Estimated by a model fitted to DFT

Task: estimate the estimated HSE06 result for a nearest-neighbor Fe_Al–O_i pair in alpha-alumina (R-3c, #167).
Answer: binding energy (positive if they attract) (Fe_Al(-1) + O_i(0) → Fe_Al–O_i(-1)) 0.83 eV

Q: What does ML-estimated HSE06 give for a nearest-neighbor Mg_Hf–Mn_Hf pair in monoclinic hafnium oxide (P21/c, #14) (remark: shallow levels aren't counted)?
A: The transition level above valence band (-2/-3) is 2.35 eV.

Task: estimate the ML-HSE06 result for a nearest-neighbor In_Ge–Li_Ge pair in diamond-cubic germanium (Fd-3m, #227).
Answer: binding energy (positive if they attract) (In_Ge(-1) + Li_Ge(-1) + 2 h⁺ → In_Ge–Li_Ge(0)) 0.88 eV

Q: What does ML-estimated HSE06 give for Al on Zr's site next to interstitial N in HfZrO4 (Pc) (an ordered alloy)?
A: The binding energy (positive if they attract) (Fermi level at mid-gap) is 0.51 eV.

Q: What does ML-HSE06 give for a nearest-neighbor Na_In–Si_Ga pair in IGZO (P2/m, #10) (ordered arrangement of the alloy atoms) (remark: shallow levels aren't counted)?
A: The transition level above valence band (0/-1) is 0.71 eV.

Q: What does surrogate HSE06 give for a nearest-neighbor Sr_In–Te_O pair in bixbyite indium oxide (Ia-3, #206) (remark: shallow levels aren't counted)?
A: The transition level above valence band (+3/+1) is 1.27 eV.

Q: What does ML-estimated HSE06 give for a nearest-neighbor Sr_Ti–Y_Ti pair in anatase titanium dioxide?
A: The binding energy (positive if they attract) (Fermi level at the host's own trapped hole's level) is -0.37 eV.

Task: estimate the surrogate HSE06 result for As on Si's site next to interstitial vanadium (V, which isn't a vacancy) in 4H-SiC (P63mc) (remark: shallow levels aren't counted).
Answer: transition level above valence band (+1/0) 2.48 eV

Task: estimate the estimated HSE06 result for a nearest-neighbor H_i–N_i pair in rutile tin dioxide (P42/mnm, #136).
Answer: binding energy (positive if they attract) (H_i(+1) + N_i(+1) → H_i–N_i(+2)) 0.06 eV

Task: estimate the ML-estimated HSE06 result for Pd on Si's site next to interstitial N in zinc-blende SiGe (F-43m) (an ordered alloy).
Answer: binding energy (positive if they attract) (Fermi level at the conduction band's bottom) 0.21 eV

Q: What does surrogate HSE06 give for a nearest-neighbor Ca_Ga–Si_Ga pair in beta-gallium oxide (C2/m, #12)?
A: The binding energy (positive if they attract) (Ca_Ga(-1) + Si_Ga(+1) → Ca_Ga–Si_Ga(0)) is 0.56 eV.

Q: What does ML-predicted HSE06 give for Mn_i migration in tetragonal zirconia (P42/nmc, #137) (doubly positive)?
A: The migration barrier is 2.18 eV.

Q: What does ML-estimated r²SCAN give for migration of the Ti_Si–V_Si pair in diamond-cubic silicon (Fd-3m, #227) (net charge 0)?
A: The migration barrier is 1.72 eV.

Task: estimate the ML-estimated HSE06 result for interstitial vanadium diffusion in hexagonal lanthanum oxide (P-3m1, #164) (net charge 0).
Answer: migration barrier 1.4 eV

Task: estimate the ML-HSE06 result for a nearest-neighbor Be_In–O_P pair in zinc-blende indium phosphide.
Answer: binding energy (positive if they attract) (Be_In(-1) + O_P(+1) → Be_In–O_P(0)) 0.7 eV

Q: What does estimated HSE06 give for a nearest-neighbor Sn_Ga–Cu_i pair in zinc-blende gallium arsenide (F-43m, #216) (remark: shallow levels aren't counted)?
A: The transition level above valence band (+2/0) is 0.96 eV.

Task: estimate the estimated HSE06 result for a nearest-neighbor N_C–F_i pair in carbon (Fd-3m, #227).
Answer: binding energy (positive if they attract) (N_C(0) + F_i(-1) → N_C–F_i(-1)) 1.06 eV

Q: What does ML-predicted HSE06 give for a nearest-neighbor Li_Ga–Sn_Ga pair in wurtzite gallium nitride (P63mc, #186)?
A: The binding energy (positive if they attract) (Li_Ga(-2) + Sn_Ga(+1) → Li_Ga–Sn_Ga(-1)) is 1.01 eV.

Task: estimate the ML-r²SCAN result for B migration by the interstitial mechanism in SiO2 (P3221) (α-quartz, charge +1).
Answer: migration barrier 1.66 eV

Task: estimate the ML-estimated HSE06 result for a nearest-neighbor Br_S–Na_Mo pair in 2H-molybdenum disulfide (remark: shallow levels aren't counted).
Answer: transition level above valence band (0/-1) 0.35 eV

Task: estimate the ML-HSE06 result for a nearest-neighbor Zr_Si–Li_i pair in β-silicon nitride (remark: shallow levels aren't counted).
Answer: transition level above valence band (0/-1) 4.27 eV

Q: What does ML-predicted r²SCAN give for Ar_i migration in rhombohedral yttrium oxyfluoride (R-3m, #166) (net charge 0)?
A: The migration barrier is 1.38 eV.

Q: What does ML-HSE06 give for a nearest-neighbor In_Hf–Nb_Si pair in hafnium silicate (I41/amd, #141)?
A: The binding energy (positive if they attract) (In_Hf(-1) + Nb_Si(+1) → In_Hf–Nb_Si(0)) is 0.54 eV.

Task: estimate the surrogate r²SCAN result for Se migration by the interstitial mechanism in ZrSiO4 (I41/amd) (zircon-type, charge -2).
Answer: migration barrier 0.43 eV